Estimated by a model fitted to DFT

{"formula": "4H-SiC", "case": "diffusing Bi interstitials, q = +1", "xc": "ML-estimated r2SCAN", "migration barrier [eV]": 2.61}